Estimates from a network trained on simulations (not first-principles results):

Compound & Symmetry & Case & Theory & Remark & Result \\
\hline
PtIn2Se5 & I41/amd & - & ML-r2SCAN+rVV10 & - & bulk modulus B0 41.5 GPa \\
C28H16N4O2S2 & P-1, No. 2 & hydrogen self-interstitial (H_i) & ML-HSE06 & further charges may be stable & (+/0) charge transition level above the VBM 1.34 eV \\